ML estimates (not first-principles results).

[ML-r2SCAN] Ba2W2S7 in Cmcm: mean κ_lat at 300 K with no phonon–isotope scattering (r2SCAN phonon BTE) = 1.42 W/m-K
[ML-HSE06 + spin-orbit coupling] Al0.25Ga0.75As/In0.375Ga0.625As heterostructure on AlAs0.8125Sb0.1875(110) (remark: this method failed a lab check): conduction band offset of In0.375Ga0.625As with respect to Al0.25Ga0.75As = -0.33 eV
[ML-PBEsol] Ta3Cr14Ge7Te28Se7 in I4/mmm: resistivity ρ at 300 K = 109 uOhm cm
[ML-r2SCAN with HSE06 band edges] LaB3O6 in C2/c, F on O's site, in the growth that favours it most (remark: further charges may be stable): energy of defect formation with the Fermi level at the gap centre = 0.86 eV
[ML-r2SCAN] Sb dissolved in Ni at 800 K: ΔG_seg at grain boundaries = -0.72 eV
[ML-HSE06 + spin-orbit coupling] Zn0.1875Mg0.8125Se/AlSb heterostructure on InP(001) (remark: this method failed a lab check): valence band offset of Zn0.1875Mg0.8125Se with respect to AlSb = -2.22 eV
[ML-HSE06] Rb2AgTaS4 in Fddd: electronic part of the relative permittivity (εel) = 3.73
[ML-HSE06] tetragonal ordered Zn0.5Cd0.5Se in I-42d: heat of formation = -0.81 eV atom⁻¹
[ML-HSE06 + spin-orbit coupling] In0.625Al0.25Ga0.125As/Zn0.1875Cd0.8125Se heterostructure on InP(001) (remark: this method failed a lab check): conduction band offset of Zn0.1875Cd0.8125Se with respect to In0.625Al0.25Ga0.125As = -0.17 eV
[ML-r2SCAN] orthorhombic Sr6Fe2Sn in Immm: plasma frequency = 1.48 eV
[ML-r2SCAN+rVV10] orthorhombic Na8Sb2Se(110) slab in Immm: ionization potential = 2.59 eV
[ML-r2SCAN+rVV10] trigonal MgO2H2(0001)/TiO2(101) [P42/mnm] (remark: this method failed a lab check): ideal work of separation (W_sep) = 0.39 J/m^2
[ML-r2SCAN] tetragonal MnCo2Si2 in P4/nmm: plasma energy ħω_p (r2SCAN) = 3.48 eV
[an ML model of a learned potential] amorphous Ga16Ge11S73: ρ = 2.58 g/cm^3
[ML-r2SCAN] hexagonal CaBeSi(11-24) slab in P63/mmc: WF = 3.60 eV
[ML-r2SCAN with HSE06 band edges] Ni2In/ZnSe(001) Schottky junction (remark: this method failed a lab check): n-type barrier height = 1.06 eV
[ML-r2SCAN+rVV10 with HSE06 band edges] cubic KCl(100)/tetragonal ZnCN2(110): valence band offset of KCl with respect to ZnCN2 = -0.84 eV
[ML-r2SCAN+rVV10 with HSE06 band edges] hexagonal Na3Sb(0001)/cubic CdTe(111)B: valence band offset of Na3Sb with respect to CdTe = 0.69 eV
[ML-r2SCAN] orthorhombic Ac2CuO4 in Cmce, v_{Cu} (q = 0) center, Cu-rich: defect formation energy = 1.55 eV
[ML-r2SCAN+rVV10] tetragonal Sr2ZrO4(001) slab in I4/mmm: ionization potential = 4.46 eV
[ML-HSE06] BiCuPdS3 in P212121, Pd on Bi's site (remark: further charges may be stable): (+/0) defect level above the top of the valence band = 0.15 eV
[ML-HSE06] rhombohedral Be2Fe2Co in R-3m: predicted electronic band gap = 0.00 eV
[ML-r2SCAN+rVV10] rhombohedral ordered ZnSe0.25S0.75 in R3m: predicted electronic band gap = 2.14 eV
[ML-PBEsol] orthorhombic Sc2CoNiSnRh in Immm: shear modulus of elasticity = 61 GPa
[ML-HSE06] monoclinic KNb13O33 in C2/m: predicted electronic band gap = 3.32 eV
[ML-r2SCAN] Mn4Ba2CuGa in R-3m, (11-23) surface: WF = 2.64 eV
[ML-r2SCAN] Er5Si3/Si(100) Schottky junction, with Al segregation: interfacial energy = 0.56 J/m^2
[ML-r2SCAN] hexagonal SrScIn(10-10) slab in P63/mmc: surface energy σ = 0.82 J/m^2
[ML-r2SCAN] Pd4ZnRh3 in R3: plasma energy ħω_p (r2SCAN) = 3.63 eV
[ML-r2SCAN+rVV10] ZnAsO3 in P21/m, at 300 K: lattice thermal conductivity without isotope scattering = 3.14 W/m-K
[ML-r2SCAN] KNa3Au2P2 in Pm: electron band mass = 0.254 m_0
[ML-r2SCAN] YIr/AlGaN2(000-1) Schottky junction: interfacial energy = 1.01 J/m^2